Surrogate-model predictions for known or invented materials (not calculations)

Task: estimate the ML-DFT-r2SCAN result for MnZrHfSi2 (C2/m).
Answer: intensity reflection coefficient at 450 nm 46.9 %

Q: What does ML-DFT-r2SCAN give for InAuCuY (P1)?
A: The intensity reflection coefficient at 450 nm is 50.6 %.

Task: estimate the ML-DFT-r2SCAN result for Ru2Re2V2Al5S2 (R-3).
Answer: intensity reflection coefficient at 450 nm 47.4 %

Q: What does ML-r2SCAN+rVV10 give for Y3La8PTe4 (R-3m)?
A: The intensity reflection coefficient at 450 nm is 33.1 %.

Task: estimate the ML-DFT-r2SCAN result for AlPdRuGe (F-43m).
Answer: intensity reflection coefficient at 450 nm 42.0 %

Task: estimate the ML-DFT-r2SCAN result for WRu2Pt (P4/mmm).
Answer: intensity reflection coefficient at 450 nm 67.7 %

Q: What does ML-DFT-r2SCAN give for Ca3AuIn3Ge2 (P-62m)?
A: The intensity reflection coefficient at 450 nm is 57.3 %.

Task: estimate the ML-DFT-r2SCAN result for BaLa2Ag3 (P4/mmm).
Answer: intensity reflection coefficient at 450 nm 43.9 %

Q: What does ML-DFT-r2SCAN give for Sn7In2Al4La9Sb14 (P1)?
A: The intensity reflection coefficient at 450 nm is 51.8 %.

Q: What does ML-DFT-r2SCAN give for CrHf2B6 (P6/mmm)?
A: The intensity reflection coefficient at 450 nm is 44.6 %.

Q: What does ML-DFT-r2SCAN give for Ba3Sr9CaBe21Zn14 (R-3m)?
A: The intensity reflection coefficient at 450 nm is 52.9 %.

Task: estimate the ML-DFT-r2SCAN result for Zr2CuP (Amm2).
Answer: intensity reflection coefficient at 450 nm 44.0 %

Q: What does ML-DFT-r2SCAN give for RuAu2Zn5 (I4/mcm)?
A: The intensity reflection coefficient at 450 nm is 52.9 %.

Q: What does ML-DFT-r2SCAN give for Be3PdRh3 (I4mm)?
A: The intensity reflection coefficient at 450 nm is 54.8 %.

Q: What does ML-DFT-r2SCAN give for AlZn11La (C2/m)?
A: The intensity reflection coefficient at 450 nm is 74.1 %.

Q: What does ML-DFT-r2SCAN give for V3Nb2Ge (C2/c)?
A: The intensity reflection coefficient at 450 nm is 55.2 %.